amorphous Bi17Te38Se45 | ML-r2SCAN+rVV10 (remark: a learned potential made the glass) | formation energy: -0.05 eV/atom
amorphous B48C52 at 1.719 g/cm³ | ML-r2SCAN+rVV10 (remark: a learned potential made the glass) | formation energy: 0.46 eV/atom
amorphous Fe72B19Co9 | ML-r2SCAN meta-GGA (remark: a learned potential made the glass) | formation energy: 0.02 eV/atom
Se0.43Ga0.38Sb0.19 glass | ML-r2SCAN+rVV10 (remark: a learned potential made the glass) | formation energy: -0.42 eV/atom
amorphous zirconium titanium hafnium silicon oxynitride (Ti/(Zr+Ti+Hf+Si) = 0.14, Hf/(Zr+Ti+Hf+Si) = 0.12, Si/(Zr+Ti+Hf+Si) = 0.08, N/(N+O) = 0.63) | ML-r2SCAN+rVV10 (remark: a learned potential made the glass) | formation energy: -2.32 eV/atom
amorphous Sn58Se36La6 oxide | ML-r2SCAN+rVV10 (remark: a learned potential made the glass) | formation energy: -1.62 eV/atom
Si0.68Zr0.16P0.12Zn0.04Ox glass | ML-r2SCAN+rVV10 (remark: a learned potential made the glass) | formation energy: -2.95 eV/atom
amorphous Fe39Si34B16Y11 oxide | ML-r2SCAN+rVV10 (remark: a learned potential made the glass) | formation energy: -2.73 eV/atom
Y0.68Zn0.32Ox glass | ML-r2SCAN+rVV10 (remark: a learned potential made the glass) | formation energy: -3.19 eV/atom
Ca0.63B0.35Hf0.02Ox glass | ML-r2SCAN+rVV10 (remark: a learned potential made the glass) | formation energy: -3.10 eV/atom
S0.82In0.18 glass | ML-r2SCAN+rVV10 (remark: a learned potential made the glass) | formation energy: -0.19 eV/atom
amorphous Ga28Ge19Te53 | ML-r2SCAN+rVV10 (remark: a learned potential made the glass) | formation energy: -0.15 eV/atom